Estimates, from a fitted model

Furthermore, MgPdB exhibits an ML-estimated Debye temperature of 378 K.
Furthermore, LiTi2C exhibits an ML-estimated rigidity of 53 GPa.
Furthermore, Zn0.1Mn0.9Ga2Se4 exhibits an ML-estimated band gap of 2.4 eV.
Furthermore, Al3CH6NSn (Pm-3m, no. 221) exhibits an ML-estimated ionisation energy of 5.67 eV.
Furthermore, K4BaSi2Se7 exhibits an ML-estimated volume per atom of 29 Å^3.
Furthermore, GeS0.95Se0.05 exhibits an ML-estimated high-frequency dielectric constant of 12.
Furthermore, GaV4O8 exhibits an ML-estimated heat conductivity of 6.2 W/(m K).
Furthermore, K6Nb4Cd9O22 exhibits an ML-estimated band gap of 3.4 eV.
Furthermore, NiSe1.6745S0.2955 exhibits an ML-estimated heat conductivity of 2.5 W/(m K).
Furthermore, SrHgGeS4 exhibits an ML-estimated band gap of 2.9 eV.
Furthermore, Sr(AgO)2 exhibits an ML-estimated longitudinal wave velocity of 3.9 km/s.
Furthermore, Cd0.63Zn0.37O exhibits an ML-estimated direct gap of 2.78 eV.